Crystal, Space group, Case, Functional, Remark, Result
HfNBr bilayer (space group No. 59), -, -, ML-r2SCAN+rVV10, this method failed a lab check, reversible work of separation per unit interface area 0.254 J/m2
CoMn3Nb2, "R-3m, rhombohedral", -, ML-r2SCAN meta-GGA, -, ħω_p 2.42 eV
orthorhombic MoO3(100) with a rhombohedral Sb2TeSe2(0001) overlayer, -, -, ML-r2SCAN+rVV10, this method failed a lab check, work of separation (WoS) 0.28 J/m2
AlP/Al0.375Ga0.625As0.625Sb0.375 on Ge(110), -, -, ML-HSE06+SOC, this method failed a lab check, VBM of the first layer relative to the second layer -1.37 eV
Zr12Ir2Ru8Pt, P-43m, (100) surface, ML-r2SCAN+rVV10, -, workfunction 3.81 eV
Al4SbSiTe3, "C2/m, monoclinic", -, "ML-r2SCAN, quasi-harmonic to first order", -, average linear CTE at 300 K (r2SCAN) 7.9 ×10⁻⁶ K⁻¹
AgPd, "Pm-3m, cubic", "single Ag ↔ Pd site swap, charge: 0", ML-r2SCAN meta-GGA, -, site-exchange energy for two neighboring atoms 0.16 eV
Cr4YLa3O16, "P-4, tetragonal", -, ML-r2SCAN+U, -, ΔHf -2.81 eV/atom
1L-α-In2Se3 (octahedral In down) on a graphite electrode, -, -, ML-r2SCAN+rVV10 with HSE06 band edges, this method failed a lab check, ΦBn -0.17 eV
"amorphous germanium-arsenic-sulfur (75 at.% Ge, 20 at.% As and 5 at.% S)", -, -, an ML model of a learned potential, -, density ρ 4.80 g/cm^3
"amorphous germanium-selenium-sulfur (17 at.% Ge, 19 at.% Se and 64 at.% S)", -, -, ML-r2SCAN+D3, a learned potential made the glass, ΔE_form -0.08 eV/atom
Y3Cu2Ge4, C2/m, -, ML-r2SCAN meta-GGA, -, ΔHf -0.75 eV/atom
Cr3Ge in contact with InAlAs2(110), -, -, ML-r2SCAN with HSE06 band edges, this method failed a lab check, ΦBn 0.46 eV
Mg3Hf4Si2(10-1) surface, "P2/m, monoclinic", -, ML-r2SCAN meta-GGA, -, workfunction 3.67 eV
"amorphous silicon-antimony-tellurium-sulfur (4 at.% Si, 5 at.% Sb, 72 at.% Te and 19 at.% S)", -, -, ML-r2SCAN with HSE06's shift, a learned potential made the glass; this method failed a lab check, predicted optical band gap (Tauc) 0.60 eV
YAlO3, Pnma, "neutral Al vacancy, Al-rich", ML-r2SCAN+U, -, formation energy 13.38 eV
"crystalline HfTaN2/a-Al2O3 stack, with 4.5 interfacial O atoms per nm²", -, -, ML-r2SCAN meta-GGA, a learned potential made the glass; this method failed a lab check, effective metal work function 4.50 eV
"P-6m2 InSe(0001) on Cmcm SrSn(001), fit 3", -, -, ML-r2SCAN+rVV10, this method failed a lab check, work of separation (WoS) 0.42 J/m2
MoPt2Si3 on 6H-SiC(0001), -, -, ML-r2SCAN with HSE06 band edges, this method failed a lab check, ΦBn 1.42 eV
tetragonal SnO2(110)/cubic Cu3NbS4(110) heterojunction, -, -, ML-r2SCAN+rVV10 with HSE06 band edges, -, VBM of the film relative to the substrate -2.39 eV
Sn2RbCsP2, "P2_1/m, monoclinic", P vacancy defect, ML-DD-RSH-CAM, further charges may be stable, acceptor ionization energy (0/−1) 1.09 eV
EuRbBr3(310) surface, "I4/mcm, tetragonal", from the bulk band edges, ML-r2SCAN+rVV10, -, ionization potential (IP) 3.52 eV
C15H12ClNO5, "P-1, triclinic", -, ML-r2SCANh, -, low-frequency dielectric constant 4.22
GeSb3, "R-3m, rhombohedral", -, ML-r2SCAN+rVV10, without LO-TO splitting, highest Γ-point phonon frequency 196 1/cm
a-Sn-W-O (cation ratio Sn:W = 73:27), -, -, ML-r2SCAN+rVV10, a learned potential made the glass, density ρ 6.48 g/cm^3
amorphous Hf2P2O9 on SiGe, -, -, ML-r2SCAN with hybrid band edges, a learned potential made the glass; this method failed a lab check, CBM of the insulator relative to the semiconductor 3.05 eV
PtCoO2 in contact with CdTe(110), -, -, ML-r2SCAN meta-GGA, -, γ_int -1.02 J/m2
HfAl8Cu2NiPd4, P-62m, -, ML-r2SCAN meta-GGA, -, predicted Eg 0.00 eV
In9Ho4Y2Si6, "Imma, orthorhombic", -, ML-GGA-PBEsol, -, ΔHf -0.50 eV/atom
bilayer VRuTe4, -, -, ML-r2SCAN+rVV10, this method failed a lab check, reversible work of separation per unit interface area 0.383 J/m2
Al2V5Ga3Au5, Cc, (310) surface, ML-r2SCAN meta-GGA, -, workfunction 4.39 eV
Sc6Mg2Ce2O7, "Pm-3m, cubic", -, ML-r2SCAN+rVV10, -, ΔHf -2.57 eV/atom